Estimated by a model fitted to DFT

[ML-HSE06] m-HfO2, Nb–Cu defect pair (Nb_Hf–Cu_i) (remark: shallow levels aren't counted): (+2/+1) double donor level above the valence band = 3.43 eV
[surrogate HSE06] quartz (SiO2) in P3221, Mg–Cu defect pair (Mg_Si–Cu_i) (remark: shallow levels aren't counted): (+1/0) donor level above the valence band = 2.43 eV
[ML-predicted HSE06] α-GaN, Cl–Sc defect pair (ClN–ScGa) (remark: shallow levels aren't counted): (+2/0) transition level above the valence band = 3.01 eV
[ML-predicted HSE06] monoclinic ordered Hf0.5Zr0.5O2 in Pc, Y–Mn defect pair (Y_Zr–Mn_i), compositionally ordered alloy (remark: shallow levels aren't counted): (+3/+2) triple donor level above the valence band = 1.7 eV
[ML-estimated HSE06] monoclinic Ga2O3, Nb–Y defect pair (NbGa–YGa) (remark: shallow levels aren't counted): (+1/0) donor level above the valence band = 3.58 eV